Estimated by a model fitted to DFT

According to ML-predicted r²SCAN+rVV10, Pnnm Ti2Se(110) on Cmcm TaB(010) has a work of separation of 5.01 J m⁻².
According to ML-predicted r²SCAN+rVV10, the hexagonal C(0001)/tetragonal CrO₂(100) interface has a work of separation of 0.5 J m⁻².
At the ML-predicted r²SCAN+rVV10 level, P-3c1 Mg4Nb2O9(0001) on R-3c Cr2O3(0001) shows a work of separation of 2.84 J m⁻².
At the ML-predicted r²SCAN+rVV10 level, the hexagonal Y₅Ge₃(101̄0)/SnSe(010) (Cmcm) interface (remark: this method failed a lab check: work of separation) shows a work of separation of 1.76 J m⁻².
According to ML-predicted r²SCAN+rVV10, the fcc Pb(100)/hexagonal V₂AlC(0001) interface has a work of separation of 2.64 J m⁻².
According to ML-predicted r²SCAN+rVV10, caesium chloride-type RuSi(110) covered by Ga(010) (remark: this method has passed no lab check, and failed one on pairs that react) has a work of separation of 2.4 J m⁻².
According to ML-predicted r²SCAN+rVV10, P6/mmm La10Si8O3(10-10) on Fm-3m Pt(110) has a work of separation of 4.38 J m⁻².
According to ML-predicted r²SCAN+rVV10, the C15 YRh₂(111)/rosiaite-type PbSb₂O₆(112̄0) interface (remark: this method failed a lab check: work of separation) has a work of separation of 3.79 J m⁻².
According to ML-predicted r²SCAN+rVV10, TiSi₂(010) (C54 type) covered by Sb(0001) (remark: this method has passed no lab check, and failed one on pairs that react) has a work of separation of 0.96 J m⁻².
At the ML-predicted r²SCAN+rVV10 level, the trigonal TiSe₂(0001)/L21 Co₂MnAl(100) interface shows a work of separation of 1.75 J m⁻².
At the ML-predicted r²SCAN+rVV10 level, the rhombohedral Sb(0001)/cubic Laves phase ScNi₂(111) interface shows a work of separation of 1.84 J m⁻².
According to ML-predicted r²SCAN+rVV10, the cubic RuAl(100)/monoclinic Cu₂SnS₃(010) interface (remark: this method failed a lab check: work of separation) has a work of separation of 3.74 J m⁻².
At the ML-predicted r²SCAN+rVV10 level, the hexagonal NbN(101̄0)/hexagonal Co(101̄0) interface shows a work of separation of 2.8 J m⁻².
At the ML-predicted r²SCAN+rVV10 level, the trigonal Ti₃O(0001)/hexagonal AlB₂(0001) interface shows a work of separation of 7.23 J m⁻².
At the ML-predicted r²SCAN+rVV10 level, ruthenium diboride-type RuB₂(110) covered by RuAl(110) (remark: this method has passed no lab check, and failed one on pairs that react) shows a work of separation of 4.26 J m⁻².
According to ML-predicted r²SCAN+rVV10, the NiAs-type RhTe(101̄0)/hexagonal Ti₃Se₄(101̄0) interface has a work of separation of 1.19 J m⁻².
At the ML-predicted r²SCAN+rVV10 level, Cmc21 Si2N2O(110) on P63mc AlN(11-20) shows a work of separation of 3.38 J m⁻².
According to ML-predicted r²SCAN+rVV10, the tetragonal La₂O₂Te(102)/tetragonal Sm₂O₂Te(102) interface has a work of separation of 1.46 J m⁻².
At the ML-predicted r²SCAN+rVV10 level, Fm-3m HfO2(111) on 6H SiC(0001)A shows a work of separation of 1.9 J m⁻².
According to ML-predicted r²SCAN+rVV10, Pnma PdGe(011) on Immm V3B4(001) has a work of separation of 2.96 J m⁻².
According to ML-predicted r²SCAN+rVV10, I41/amd Sn(100) on P63/mmc Sr(10-10) has a work of separation of 1.58 J m⁻².
At the ML-predicted r²SCAN+rVV10 level, Pm-3m MgAg(111) on Pbcn W2C(010) shows a work of separation of 3.1 J m⁻².
At the ML-predicted r²SCAN+rVV10 level, the pyrite-type PdSb₂(111)/tetragonal WSi₂(110) interface shows a work of separation of 2.94 J m⁻².
According to ML-predicted r²SCAN+rVV10, Fm-3m LaS(100) on Pnma SrNbO3(101) has a work of separation of 2.23 J m⁻².